Estimates, from a fitted model

For each compound: ML-estimated band gap [electron volts]; ML-estimated characteristic Debye temperature [K]
CrZr$_{0.32}$Ti$_{0.68}$Se$_3$: 0.24, 276
MnZn2Se4: 1.52, 221
Hg$_5$SO$_4$: 2.01, 139
K2WBr6: 1.53, 127
BaRuO$_{2.9}$S$_{0.1}$ (space group #221): 0.31, 359
CsMgCl2.9Br0.1: 8.33, 200
Ca2CrRuO6: 0.69, 543
Cs2SnBr4.77Cl1.23: 3.30, 116